# Output of a DFT surrogate for possibly hypothetical materials (not simulated directly)

compound; space group; case; functional; remark; result
amorphous Ag53Y29Ca10Ti8 oxide; -; -; ML-r²SCAN with HSE06's shift; "a learned potential made the glass; this method failed a lab check"; predicted Tauc gap 2.85 eV
orthorhombic InMnSm; Pnma, orthorhombic; -; ML-r2SCAN meta-GGA; -; shear modulus 38.2 GPa
triclinic NiP2TeO8; P-1, triclinic; -; ML-r²SCAN+U and HSE06; -; electronic permittivity 3.14
Cd (0001) deposited on SiO2 (111) (α-cristobalite structure); -; -; ML-r²SCAN+rVV10 with HSE06 band edges; -; electron barrier 4.55 eV
rhombohedral Ir3ZnSi7 (0001); R-3c, rhombohedral; -; ML-r2SCAN meta-GGA; -; work function 4.67 eV
hexagonal Al3CuCo2Zr3 (10-10); P-62m, hexagonal; -; ML-r2SCAN meta-GGA; -; work function 3.87 eV
monoclinic FeCa3I2O9; P2_1/c, monoclinic; -; ML-r²SCAN+U and HSE06; -; static dielectric constant 14.0
orthorhombic LuAP (1 0 0); P222_1, orthorhombic; -; ML-r2SCAN meta-GGA; -; surface energy 1.77 J/m²
interface of ZnSeTe (25% Te) with InGaP (68.75% In) (substrate: GaAs(001)); -; -; ML-HSE06+SOC; this method failed a lab check; electron barrier from the first layer into the second -0.24 eV
triclinic Cd2NbMg2RbTe3Se3 (1 0 -2); P-1, triclinic; from the bulk band edges; ML-HSE06 hybrid DFT; -; ionization potential 4.57 eV
melt-quenched amorphous GeO2-B2O3-Ta2O5-ZnO (molar ratio 41.3:20:13.3:25.3); -; -; ML-r²SCAN with HSE06's shift; "a learned potential made the glass; this method failed a lab check"; predicted Tauc gap 5.03 eV
K0.5Ag0.5Nb0.5Sb0.5O3/SrHf0.75Sn0.25O3 on SrTiO3(001); -; -; an ML model of a dielectric-dependent hybrid+SOC; this method failed a lab check; hole barrier from the first layer into the second 0.53 eV
monoclinic Ga2Ag2SeS3; C2, monoclinic; Se vacancy, under the most favorable growth conditions for the defect; ML-r²SCAN+rVV10 with HSE06 band edges; further charges may be stable; formation energy with Fermi level in mid gap 1.85 eV
wurtzite-kesterite CZTS; -; -; ML-r²SCAN+rVV10; -; predicted band gap 0.51 eV
monoclinic Nb3Mn18Si19 (1 2 -1); Pm, monoclinic; -; ML-r2SCAN meta-GGA; -; surface energy 1.85 J/m²
tetragonal SnIn8Ag3 (1 1 0); P422, tetragonal; -; ML-r2SCAN meta-GGA; -; work function 4.08 eV